We used a machine-learned model to estimate what the named method would give for every value below; these are not calculations or measurements. Some random noise has been added.

In estimated HSE06, the defect-pair binding energy (all species neutral, positive for attraction) associated with a defect pair in fluorite CeO2 with interstitial Cr next to H at a site normally held by O is 2.04 eV.
In the estimated HSE06 description of one N atom in an interstitial position immediately neighbouring the Au-on-Mo substitution in MoS2 (P63/mmc), the binding energy (energy released when two neutral defects form a neutral pair) is 1.58 eV.
Turning to the product of the H interstitial falling into the O vacancy in rutile GeO2, the estimated HSE06 binding energy (cost of moving the two defects far apart, all species neutral) amounts to about 1.19 eV.
With the estimated HSE06 functional, the pair binding energy (energy of the isolated neutral defects minus that of the neutral pair) for Cu occupying one Sc site adjacent to an interstitial Zn atom in bixbyite Sc2O3 works out to 6.4 eV.
